crystal  functional  remark  formation energy [eV/atom]
amorphous S0.55As0.33Ta0.12  ML-r2SCAN+D3  a learned potential made the glass  -0.28
amorphous Ge0.45Se0.31Te0.13Si0.11  ML-r2SCAN+D3  a learned potential made the glass  -0.05
amorphous Ge46Sb31Se23  ML-r2SCAN+D3  a learned potential made the glass  -0.02
amorphous S0.89Al0.06Ge0.05  ML-r2SCAN+D3  a learned potential made the glass  -0.12
amorphous aluminum silicon oxynitride (Al0.65Si0.35O1.198N0.318)  ML-r²SCAN  a learned potential made the glass  -2.60
amorphous Se0.47Te0.39Si0.14  ML-r2SCAN+D3  a learned potential made the glass  -0.11
amorphous Te0.37Se0.35Ge0.2As0.08  ML-r2SCAN+D3  a learned potential made the glass  -0.02
amorphous Ta26As9Te65  ML-r2SCAN+D3  a learned potential made the glass  -0.33
amorphous Si70Al24La6 oxynitride with 17% N  ML-r²SCAN  a learned potential made the glass  -2.64
amorphous La37Si33Sn30 oxide  ML-r²SCAN  a learned potential made the glass  -2.94
amorphous Al66Si29Ti5 oxide  ML-r²SCAN  a learned potential made the glass  -3.06
amorphous Si0.49Mg0.34Al0.09Ta0.08O1.66  ML-r²SCAN  a learned potential made the glass  -2.94
amorphous S0.67Si0.22Te0.11  ML-r2SCAN+D3  a learned potential made the glass  -0.38
amorphous silicon tantalum oxynitride (Si0.76Ta0.24O1.965N0.103)  ML-r²SCAN  a learned potential made the glass  -2.80
amorphous Si0.69Y0.25Sn0.06O1.88  ML-r²SCAN  a learned potential made the glass  -3.05
amorphous Ti47As38Ta15 oxynitride with 32% N  ML-r²SCAN  a learned potential made the glass  -1.93